Learned estimates of DFT results for materials that may not exist (not calculations)

- PaSbS (space group #198), at 300 K: ML-r2SCAN kL (no isotope scattering) 4.6 W m⁻¹ K⁻¹
- ZnAl3ZrN5 (space group #186), temperature: 300: ML-r2SCAN lattice contribution to the thermal conductivity at 300 K (directional average, single isotope per element, r2SCAN + BTE) 29.4 W m⁻¹ K⁻¹
- Ag2RhF5 (space group #71), at 300 K: ML-r2SCAN kL (no isotope scattering) 1.54 W m⁻¹ K⁻¹
- Ba3CdMo2O9 (space group C2), at 300 K: ML-r2SCAN+U kL (no isotope scattering) 1.92 W m⁻¹ K⁻¹
- Ba3Li4GaAs5 (space group #160): ML-r2SCAN lattice contribution to the thermal conductivity at 300 K (directional average, single isotope per element, r2SCAN + BTE) 1.97 W m⁻¹ K⁻¹
- Sc3Al5O12 (space group #230), at 300 K: ML-r2SCAN kL (no isotope scattering) 5.3 W m⁻¹ K⁻¹
- BiAsTe2S (space group #160), at 300 K: ML-r2SCAN kL (no isotope scattering) 1.34 W m⁻¹ K⁻¹
- Li4HgP2 (space group #9): ML-r2SCAN+rVV10 lattice contribution to the thermal conductivity at 300 K (directional average, single isotope per element, r2SCAN + BTE) 1.36 W m⁻¹ K⁻¹
- GeSb2Ir2Se3 (space group #149), at 300 K: ML-r2SCAN kL (no isotope scattering) 9.3 W m⁻¹ K⁻¹
- Cs4CdInTe5 (space group #130): ML-r2SCAN+rVV10 lattice contribution to the thermal conductivity at 300 K (directional average, single isotope per element, r2SCAN + BTE) 0.35 W m⁻¹ K⁻¹
- Cd5Ru2O9I2 (space group #194), at 300 K: ML-r2SCAN kL (no isotope scattering) 1.83 W m⁻¹ K⁻¹
- Rb3W2Cl9 (space group P63/mmc), at 300 K: ML-r2SCAN+U+rVV10 kL (no isotope scattering) 0.44 W m⁻¹ K⁻¹
- Li8Mg2AlRe4NO20 (space group #139), at 300 K: ML-r2SCAN kL (no isotope scattering) 3.4 W m⁻¹ K⁻¹
- Li2Cu2O3 (space group #71), at 300 K: ML-r2SCAN kL (no isotope scattering) 15.6 W m⁻¹ K⁻¹
- Ba3P4 (space group #5), at 300 K: ML-r2SCAN kL (no isotope scattering) 1.36 W m⁻¹ K⁻¹
- GeSbTe3 (space group R-3), temperature: 300: ML-r2SCAN+rVV10 lattice contribution to the thermal conductivity at 300 K (directional average, single isotope per element, r2SCAN + BTE) 1.70 W m⁻¹ K⁻¹